ML-r2SCAN predicts that Cu2RuO4 (R3m) (remark: without LO-TO splitting) has a top zone-centre optical mode of 679 cm^-1.
ML-r2SCANh gives Cs3AlTi2O7 (C2/c) (remark: without LO-TO splitting) a top zone-centre optical mode of 934 cm^-1.
ML-r2SCAN gives ordered ZnGeSb0.5As1.5 (C2) (remark: without LO-TO splitting) a top zone-centre optical mode of 263 cm^-1.
ML-r2SCAN predicts that sodium wolframate (C2/m) (remark: without LO-TO splitting) has a top zone-centre optical mode of 951 cm^-1.
ML-r2SCAN+rVV10 gives C8H6S2 (Pm) (remark: without LO-TO splitting) a top zone-centre optical mode of 3254 cm^-1.
ML-r2SCAN+U predicts that ferric selenate (R-3) (remark: without LO-TO splitting) has a top zone-centre optical mode of 987 cm^-1.
ML-r2SCAN predicts that LaCoGe (Pnma) (remark: without LO-TO splitting) has a top zone-centre optical mode of 236 cm^-1.
ML-HSE06 predicts that Ba3Tb4O9 (R3) (remark: without LO-TO splitting) has a top zone-centre optical mode of 672 cm^-1.
ML-r2SCANh gives Ho3InAg4S8 (P21/c) (remark: without LO-TO splitting) a top zone-centre optical mode of 323 cm^-1.
ML-r2SCAN+U gives FeZr2SbO8 (C2/m) (remark: without LO-TO splitting) a top zone-centre optical mode of 787 cm^-1.
ML-r2SCAN predicts that SN (Fm-3m) (remark: without LO-TO splitting) has a top zone-centre optical mode of 781 cm^-1.
ML-r2SCAN gives Mg10Sn5Bi2P4 (P-3m1) (remark: without LO-TO splitting) a top zone-centre optical mode of 351 cm^-1.